Machine-learning estimates, not calculations

| formula | symmetry | system | functional | remark | result |
|---|---|---|---|---|---|
| HfO2 | Pca21 | As_Hf substitution next to a Sn_Hf substitution | surrogate HSE06 | - | neutral binding energy 0.2 eV |
| silicon | - | extra, interstitial Mn atom next to a Na_i interstitial | ML-predicted HSE06 | - | charge-neutral pair binding energy 0.35 eV |
| theta-Al2O3 | C2/m | nearest-neighbour pair of the Cd-on-Al substitution and the N interstitial | ML-predicted HSE06 | shallow levels aren't counted | transition level above valence band (-1/-2) 3.72 eV |
| 4H-SiC | P63mc | substitutional Ru on the Si site immediately neighbouring interstitial Na | ML-estimated HSE06 | shallow levels aren't counted | transition level above valence band (+2/+1) 1.02 eV |
| wurtzite GaN | P63mc | interstitial Li atom directly beside one Ge atom in place of a host Ga atom | surrogate HSE06 | - | binding energy of the neutral pair -0.47 eV |
| molybdenite (MoS2) | P63/mmc | first-neighbour pair formed by the Li_Mo substitutional defect and one H atom in an interstitial position | estimated HSE06 | - | binding energy (positive if they attract) (Li_Mo(-1) + H_i(+1) → Li_Mo–H_i(0)) 1.43 eV |
| monoclinic ZrO2 | P21/c | Lu atom occupying a Zr site beside Al replacing a Zr atom | surrogate HSE06 | - | stabilization energy of the pair in Al_Zr(+1) + Lu_Zr(-1) → Al_Zr–Lu_Zr(0) 1.39 eV |